# Machine-learning estimates for real and hypothetical materials (not first-principles results)

ML-r2SCAN with HSE06 band edges run on La₃Cd₃InTe₁₁ (space group P1), Te-on-In antisite defect (TeIn) (remark: further charges may be stable) finished: E(+/0) - E_VBM = 0.54 eV
ML-r2SCAN with HSE06 band edges run on LaNbS₄ (space group I4₁/a), S-site vacancy (VS) (remark: further charges may be stable) finished: E(+/0) - E_VBM = 1.79 eV
ML-DD-RSH-CAM run on YSc₂N₃ (space group P3̄m1), H interstitial (Hᵢ) (remark: further charges may be stable) finished: E(+/0) - E_VBM = 0.92 eV
ML-r2SCAN with HSE06 band edges run on Ho₂W₃O₁₂ (space group R3̄c), W-on-Ho antisite defect (WHo) (remark: further charges may be stable; 4f levels left out) finished: E(+/0) - E_VBM = 3.77 eV
ML-r2SCAN with HSE06 band edges run on Zn5OTe4 (space group I-4m2), interstitial O (remark: further charges may be stable) finished: E(+/0) - E_VBM = 0.12 eV
ML-r2SCAN with HSE06 band edges run on BaCaHgAs3F13 (space group Cmcm), As on F's site (remark: further charges may be stable) finished: E(+/0) - E_VBM = 1.81 eV
ML-r2SCAN with HSE06 band edges run on InSbO₄ (space group P2₁/c), Cl substituting for O (ClO) (remark: further charges may be stable) finished: E(+/0) - E_VBM = 2.70 eV
ML-hybrid DFT (HSE06) run on InGeTe₃ (space group P3̄1m), Br substituting for Te (BrTe) (remark: further charges may be stable) finished: E(+/0) - E_VBM = 0.97 eV
ML-r2SCAN with HSE06 band edges run on AgZn2InS4 (space group I-42m), Zn on Ag's site (remark: further charges may be stable) finished: E(+/0) - E_VBM = 2.16 eV
ML-hybrid DFT (HSE06) run on BAlP₂ (space group R3m), P-on-Al antisite defect (PAl) (remark: further charges may be stable) finished: E(+/0) - E_VBM = 1.29 eV
ML-hybrid DFT (HSE06) run on Cu₂CdSiTe₂Se₂ (space group Fmm2), Br substituting for Se (BrSe) (remark: further charges may be stable) finished: E(+/0) - E_VBM = 1.16 eV
ML-DD-RSH-CAM run on Cu₂InBSe₄ (space group I4̄), Sn substituting for In (SnIn) (remark: further charges may be stable) finished: E(+/0) - E_VBM = 1.56 eV